Machine-learning estimates for real and hypothetical materials (not calculations)

- monolayer WSSe (S side down) on ZrSiS: ML-r2SCAN+rVV10 with HSE06 band edges (remark: this method failed a lab check) n-type Schottky barrier height 0.88 eV
- ErCu35Au43 intermetallic [C2]: ML-r²SCAN electrical resistivity at 300 K 8.3 μΩ cm
- Ti3Hf electrode on amorphous SiO2: ML-r²SCAN (remark: a learned potential made the glass) unrelaxed work of adhesion 3.49 J/m2
- LaBeSiPt [Cm]: ML-GGA-PBEsol electrical resistivity at 300 K 44.4 μΩ cm
- W3Ag4K2Cl15O3 [Pc]: ML-r²SCAN (remark: without LO-TO splitting) ω_max(Γ) 897 cm-1
- Re(0001) contact to 1L-SnSe: ML-r2SCAN+rVV10 with HSE06 band edges (remark: this method failed a lab check) n-type Schottky barrier height 0.73 eV
- CaSnO3/Sr0.5Pb0.5HfO3 on Sr0.5Pb0.5HfO3(001): an ML model of a dielectric-dependent hybrid + SOC (remark: this method failed a lab check) valence band offset (CaSnO3 relative to Sr0.5Pb0.5HfO3) -1.45 eV
- Fr2AgSb2 (francium silver antimonide) [C2/m]: ML-r2SCAN+rVV10 ΔHf -0.40 eV per atom
- monoclinic Ba2ZnO3(001) with a tetragonal Pt2Si(100) overlayer: ML-r2SCAN+rVV10 with HSE06 band edges (remark: this method failed a lab check) n-type Schottky barrier height 2.02 eV
- C11H11NO3S2 [P-1]: ML-r2SCAN and r2SCAN+rVV10 static dielectric constant ε0 4.17
- amorphous indium zinc tin oxide (Zn/(In+Zn+Sn) = 0.33, Sn/(In+Zn+Sn) = 0.2): ML-r2SCAN+rVV10 (remark: a learned potential made the glass) material density 6.52 g/cm³
- junction between GaAs0.5P0.5 and Zn0.625Cd0.375S, (001) orientation, at the in-plane lattice constant of GaAs: ML-HSE06 + SOC (remark: this method failed a lab check) conduction band offset (Zn0.625Cd0.375S relative to GaAs0.5P0.5) -0.41 eV
- P312 SrGeTeO6(11-22) on P-3m1 Er2O2Se(0001): ML-r2SCAN+rVV10 with HSE06 band edges (remark: 4f levels left out) valence band offset (SrGeTeO6 relative to Er2O2Se) -3.42 eV
- amorphous SnO2 gate dielectric on Ge: ML-r2SCAN with hybrid band edges (remark: a learned potential made the glass; this method failed a lab check) conduction band offset (CBO, barrier for electrons) -0.76 eV
- HfNi2Te3 homobilayer: ML-r2SCAN+rVV10 (remark: this method failed a lab check) work of separation 0.361 J/m2
- HgCu2SiTe3S [Cm], P_Si defect, growth conditions giving the lowest defect formation energy: ML-r2SCAN+rVV10 with HSE06 band edges (remark: further charges may be stable) ΔHf (EF = E_VBM + Eg/2) 1.47 eV